These calculated values have been blurred a little, so none is exact

{"formula": "hexagonal La2O3", "case": "Y_La-Y_La complex", "xc": "approximate HSE06", "complex binding energy with E_F at the host's own trapped hole's level [eV]": -0.03}
{"formula": "β-Si3N4", "case": "nearest-neighbour configuration of Si occupying one N site and Ge substituting for Si", "xc": "approximate HSE06", "remark": "Ge_Si–Si_N can rearrange into a lower defect", "energy lowering upon pairing, Ge_Si(0) + Si_N(-1) → Ge_Si–Si_N(-1) [eV]": 2.18}
{"formula": "monoclinic HfO2", "case": "Lu on Hf's site next to interstitial Li", "xc": "approximate HSE06", "charge-neutral pair binding energy [eV]": 5.7}
{"formula": "CuAu-type InGaAs2", "case": "arsenic vacancy beside silicon in place of one indium atom, an ordered alloy", "xc": "approximate HSE06", "remark": "the host may rearrange around Si_In–v_As(0)", "equilibrium binding energy at the conduction band's bottom [eV]": -0.05}
{"formula": "β-Ga2O3", "case": "Be on the Ga sublattice directly beside Zr on the Ga sublattice", "xc": "approximate HSE06", "neutral complex dissociation energy [eV]": 3.53}
{"formula": "zinc-blende SiGe", "case": "Sn atom occupying a Ge site paired with an extra, interstitial F atom, an ordered alloy", "xc": "approximate HSE06", "remark": "Sn_Ge(0) can rearrange into a lower defect; F_i(+1) can rearrange into a lower defect; F_i can rearrange into a lower defect", "binding energy (positive if they attract) (Fermi level at the valence band's top) [eV]": 0}
{"formula": "diamond cubic Si", "sg": "Fd-3m", "case": "one Al atom in place of a host Si atom as a nearest neighbour of one Sn atom in place of a host Si atom", "xc": "approximate HSE06", "remark": "Al_Si–Sn_Si(0) may not be converged", "binding energy (positive if they attract) (Fermi level at the valence band's top) [eV]": 0.02}
{"formula": "cuprite Cu2O", "case": "vacant O site beside a Zn_Cu substitution", "xc": "approximate HSE06", "binding energy (positive if they attract) (Fermi level at mid-gap) [eV]": 0.8}